Estimates, from a fitted model

Columns: ML-estimated ΔH_f [eV atom⁻¹]; ML-estimated Debye temperature [K]; ML-estimated Young's modulus [GPa]; ML-estimated incompressibility [GPa]; ML-estimated thermal conductivity [W/(m K)]
Cs$_2$NiF$_6$ (caesium hexafluoronickelate(IV)) = -2.35, 157, 18.5, 16, 1.0
Hg3N2 = 0.44, 140, 49.6, 59, 3.1
Ce1 O6 Zr2 = -3.73, 494, 206, 160, 4.8
Er1 Sc2 = -0.12, 255, 75, 51, 11
Cr3 Mg3 Sr2 = 0.11, 260, 47.2, 37, 3.2
Cr1 Na1 O4 Rb1 = -2.04, 290, 37.3, 30, 1.7
Co1 Rh2 V1 = -0.27, 471, 334, 230, 45
Al3 Dy5 = -0.42, 240, 83, 60, 2.2